Machine-learning estimates, not calculations

Formula; Symmetry; Case; Method; Remark; Result
β-Ga2O3; C2/m; Mo on Ga's site next to Sc on Ga's site; ML-HSE06; shallow levels aren't counted; trap depth Ec − Et (+3/+2) 2.84 eV
cubic diamond (carbon); -; Pt_{C}-Co_{C} associate; surrogate HSE06; shallow levels aren't counted; trap depth Ec − Et (+1/0) 3.83 eV